Properties predicted by machine learning.

compound  space group  theory  ρ_0λ along the best axis [×10⁻¹⁶ Ω m²]
Ru₂Cu₃AgSb₄  P4̄m2  ML-r2SCAN  13
Sr₂Cu₄HgSb₃  P4̄m2  ML-r2SCAN  19
Sr5In5Si  P-6m2  ML-r2SCAN  35
Zr10Si3Ge2C5  P63/mmc  ML-r2SCAN  16
Hf2RuGa3  R-3m  ML-r2SCAN  11
Ba₆Rh₂Sb  P3̄1m  ML-r2SCAN  39
Hf₂Ru₃Ga₅  Ibam  ML-r2SCAN  26
TlMn₂Pd  P4/mmm  ML-r2SCAN  13
LaAgPb  P6₃mc  ML-r2SCAN  190
DyCo6Ge6  P6/mmm  ML-r2SCAN  20
La₅Pd₄Si₆  Immm  ML-r2SCAN  23
Sc₄RuIr  P4/mmm  ML-r2SCAN  18
ScNb₂AlC  Cmcm  ML-r2SCAN  9
InSbS2  R-3m  ML-r²SCAN+rVV10  21
SiNi2Ge5Ir4Rh4  Amm2  ML-r2SCAN  14
Zr₂Ti₂Ta₃  R3̄m  ML-r2SCAN  11
Ba12Ir5Ag  C2/m  ML-r²SCAN+rVV10  39
Fe₂NiPt₄Cu  P4mm  ML-r2SCAN  7
ordered Hf₀.₅Ti₀.₅Sc₇  Amm2  ML-r2SCAN  23
ZrMnRh  P6̄2m  ML-r2SCAN  14
Hf₄SbAg  P4/mmm  ML-r2SCAN  14
La₈AgZn₂  Immm  ML-r2SCAN  19
Pm₂Ni  C2/m  ML-r2SCAN  16
Sc₃Ga₃CN₂  P4/m  ML-r2SCAN  16